compound; symmetry; method; intraband plasma frequency [eV]
NbFeCoIr; Pmmm; ML-r²SCAN; 4.64
Y2Fe12As7; Pm; ML-r²SCAN; 1.38
HfAlNiSi2; C2/m; ML-r²SCAN; 3.71
HfZnCu10; P21; ML-r²SCAN; 4.31
Y2Ga2Si; C2/m; ML-r²SCAN; 3.03
Ca9Re2Ag6Ir9Pt; P3m1; ML-r²SCAN; 2.78
Mn7Al19; P-3m1; ML-r²SCAN; 2.11
UIn2Ge; P4/mmm; ML-r²SCAN; 4.49
Y8Hf3Ga9Cu3Rh12; I-4m2; ML-r²SCAN; 2.61
Si2Ni3CuAs4; P-4m2; ML-r²SCAN; 4.21
La2Pt4SnSb3; P-4m2; ML-r²SCAN; 3.95
Ca6RhCo2Ni; Cmcm; ML-r²SCAN; 2.07
Mg17Zn13Fe3Pt3; Im-3; ML-r²SCAN; 2.91
Ta3C2As; P63/mmc; ML-r²SCAN; 4.40
Ba3PtAl3; C2/m; ML-r²SCAN; 2.40
MgCoIr2Rh6; Pmm2; ML-r²SCAN; 3.77